Machine-learning estimates, not calculations

{"compound": "BN", "space_group": "F-43m, No. 216", "system": "germanium at the boron position complexed with lanthanum at the boron position", "method": "ML-estimated DFT-HSE06", "complex binding energy for E_F at midgap (> 0 is attractive) [eV]": -0.1}